tetragonal Zr$_2$RuRh$_5$B (space group I4mm) / ML-r2SCAN / interband contribution to ε$_2$ at 5 eV: 12.1